About these data: all values are estimated by a machine-learned model of the named method and are neither calculated nor measured. Some random noise has been added.

In the surrogate r2SCAN description of an interstitial F atom at the interface that Ge(110) forms with VSi2 (remark: an idealized interface), the interface segregation energy (referenced to the dopant inside the semiconductor, negative if the best interface site attracts it) is -0.97 eV.
Going by surrogate HSE06, the pairing energy (isolated neutral defects minus neutral pair, positive if bound) for the first-neighbour pair formed by the Cl_i defect and Cl at a site normally held by O in Sc2O3 (Ia-3) should be about 3.05 eV.
Result for a complex of one vacancy and one S and three B on adjoining lattice sites in Ge (Fd-3m), surrogate HSE06 level, overall cluster binding energy (all species neutral, positive when more stable than the fully separated parts): 2.5 eV.
We report the surrogate r2SCAN relaxed work of separation (impurity left on the energetically preferred surface) for a film of In(101) on tungsten carbide-type MoC(10-11) with N at a dose of 7.3e14 cm^-2 at the interface (remark: not checked against measurements) as about 0.9 J/m².
The value we adopt for the surrogate r2SCAN segregation energy of a single Zr interstitial in the interfacial region of ScSn2/Si(110) (remark: an idealized interface) is about -1.8 eV.
For a system consisting of the Cl interstitial as a nearest neighbour of the Sr-on-Si substitution in Si (Fd-3m) (remark: all defects neutral), the surrogate HSE06 pair binding energy is 1.9 eV.
The trap binding energy (last interstitial only, all species neutral, positive if trapped) that surrogate HSE06 assigns to silicon containing interstitial C attached to the dopant-decorated vacancy BV is about 5.43 eV.
The surrogate HSE06 prediction for the defect-defect binding energy of the 1NN complex of substitutional Pd on the In site with the Sc_i defect in InP (F-43m) (remark: all defects neutral) is 1.47 eV.
Property: defect-pair binding energy (all species neutral, positive for attraction); system: Ag substituting for Si next to the Co-on-Si substitution in silicon; surrogate HSE06 value: about 0.2 eV.
With surrogate r2SCAN, the dopant segregation energy for one Al atom in an interstitial position at the interface of NiSi2 on Ge(110) (remark: an idealized interface) is -1.9 eV.
Surrogate r2SCAN work of separation (relaxed, with the impurity staying on whichever surface gives the lower energy) for W(110) on Co-ended CoSi(111) (FeSi structure) with 1.2e15 F atoms per square centimetre trapped beneath the film (remark: not checked against measurements): about 0.11 J/m².
Our surrogate r2SCAN estimate of the dopant segregation energy (best interface site relative to the semiconductor interior, negative if the interface is preferred) for the amorphous Al0.6Si0.4O1.7/Si(001) interface with the Ge-on-Si substitution (remark: an idealized interface; a learned potential made the glass) is -0.1 eV.
This section concerns the 1NN complex of the Cr_Si substitutional defect with Sb at a site normally held by Ge in SiGe, whose binding energy (energy released when two neutral defects form a neutral pair) in surrogate HSE06 is 1.84 eV.
